Rough figures, taken from calculations and perturbed at random

monoclinic HfO<sub>2</sub>, S incorporated on the O sublattice (SO) by approximate HSE (remark: S_O(+8) may not be converged; the host may rearrange around S_O(+6); S_O(+6) may not be converged) -> (+6/+8) transition level above the valence band 0.26 eV